Note: every value here is a machine-learned estimate of the named method's result; none was calculated or measured. Some random noise has been added.

Note on a layer of Sn(100) on a substrate of HfC(001) (rock salt structure) with N at a coverage of 1/3 ML sandwiched between them (remark: not checked against measurements): relaxed separation energy per unit area with ML-r2SCAN is 1.0 J/m2.
According to ML-r2SCAN+rVV10, the work of separation (relaxed separated slabs minus the joined interface, per unit area, with the impurity on its preferred side) for an overlayer of Be(0001) on B-ended TaB2(0001) (aluminium diboride structure) with 0.15 ML of H at the buried interface (remark: this method has passed no lab check, and failed one on pairs that react) equals 1.8 J/m².
The relaxed film-substrate work of separation obtained with ML-r2SCAN+rVV10 for CuPd(110) on Sr-ended cubic perovskite-type SrVO3(001) with Cl impurities at 1.2e15 cm⁻² trapped beneath the film (remark: this method has passed no lab check, and failed one on pairs that react) is 1.6 J/m².
ML-r2SCAN+rVV10 predicts the work of separation after relaxation for Rh(001) in contact with baddeleyite-type HfO2(-111) across an interface containing an amount of Zr equivalent to 1/2 ML (remark: this method failed a lab check: a work of adhesion's change between two substrates) to be 2.0 J/m².
Next is Cr(110) in contact with Pb-ended tetragonal perovskite-type PbTiO3(100) across an interface containing 12.2 S atoms per square nanometre (remark: this method failed a lab check: a work of adhesion's change between two substrates), where ML-r2SCAN+rVV10 puts the relaxed work of separation (impurity left on the energetically preferred surface) at 0.2 J/m².
For an interface holding 5.1 Cr atoms per square nanometre between Al(001) and corundum-type Al2O3(0001) (remark: this method failed a lab check: a work of adhesion's change between two substrates), the relaxed work of separation at the ML-r2SCAN+rVV10 level of theory is 1.4 J/m2.
Using ML-r2SCAN, we find that the relaxed work of separation (cost per unit area of detaching the film, with the impurity on the more favourable face) for a layer of Na(110) on a substrate of Al2O3(0001) (corundum structure) with 8.2e14 F atoms per square centimetre sandwiched between them (remark: not checked against measurements) is 1.54 J/m².
The table lists the ML-r2SCAN work of separation for the TiN(001)/ilmenite-type ZnTiO3(10-14) boundary decorated with C at an areal density of 3.5 nm^-2 (remark: not checked against measurements) as about 1.2 J/m².
Result for the Bi(0001)/MoN-ended MoN(11-20) (δ-MoN structure) boundary decorated with Cl at an areal density of 9.0 nm^-2 (remark: this method has passed no lab check, and failed one on pairs that react), ML-r2SCAN+rVV10 level, relaxed interfacial work of separation: 0.6 J/m².
